A fitted model's guesses for known or invented materials (not calculations).

Calculations on In0.3125Al0.6875N/In0.375Ga0.625N on AlN(0001) with ML-HSE06 with spin–orbit coupling (remark: this method failed a lab check) yield an electron barrier from the first layer into the second of -0.67 eV.
Calculations on LuAu2CrS4 (space group C2/c) with ML-r²SCAN (remark: without LO-TO splitting) yield a top optical phonon of 400 cm-1.
Calculations on the (100) facet of Ta₃Y₈SnO₂₁ (space group C2, #5) with ML-r²SCAN yield a surface energy of 1.29 J/m2.
Calculations on Sn (100) in contact with MgCO₃ (101̄4) with ML-r²SCAN+rVV10 with HSE06 band edges yield an electron barrier of 2.70 eV.
Calculations on a-Hf₀.₈Y₀.₂O₁.₆₃N₀.₁₈ on 4H-SiC with ML-r²SCAN with hybrid band edges (remark: a learned potential made the glass; this method failed a lab check) yield an electron barrier of 0.53 eV.
Calculations on In₂Mg₂Al₂N (space group I4₁/amd, #141) with ML-r²SCAN yield a plasma frequency of 4.65 eV.
With ML-r²SCAN, we obtain for La6PdAg (space group Pm-3) a predicted band gap of 0.00 eV.
With ML-r²SCAN, we obtain for B₂O₃-Al₂O₃ glass (25 mol% Al₂O₃, balance B₂O₃) (remark: a learned potential made the glass) a static dielectric constant of 4.26.